Machine-learning estimates (not calculations):

Compound & Space group & Method & Best-axis ρλ [×10⁻¹⁶ Ω m²] \\
\hline
rhombohedral ZnAu₄GdSc₂ & R3̄m & ML-DFT (r2SCAN) & 17.0 \\
orthorhombic CoNiCuSe₄ & Imma & ML-DFT (r2SCAN) & 27.2 \\
orthorhombic InZn₂AgSr & Imm2 & ML-DFT (r2SCAN) & 10.9 \\
rhombohedral PtCo₈La₃ & R3̄ & ML-DFT (r2SCAN) & 23.4 \\
trigonal ZnIn₂Mo & P321 & ML-DFT (r2SCAN) & 32.1 \\
Tb4Pd2V3 & P-3m1 & ML-DFT (r2SCAN) & 24.6 \\
tetragonal Fe₂LaCaSi₂ & P4mm & ML-DFT (r2SCAN) & 30.3 \\
orthorhombic Mg₆Sr₅Ba & Cmmm & ML-DFT (r2SCAN) & 17.9 \\
orthorhombic Ru₅Ni₆Yb & Pnma & ML-DFT (r2SCAN) & 10.4 \\
tetragonal Ru₄PdSr₂Ge₃ & P4̄m2 & ML-DFT (r2SCAN) & 16.3 \\
monoclinic Pt₈Cr₂Mo & C2/m & ML-DFT (r2SCAN) & 16.6 \\
I3PtC4 & Immm & ML-DFT (r2SCAN) & 22.7 \\